Estimated by a model fitted to DFT

{"compound": "Fm-3m MgO(100) on F-43m InAs(100)", "method": "ML-estimated r²SCAN+rVV10", "work per unit area to separate the interface into two free surfaces [J/m2]": 0.63}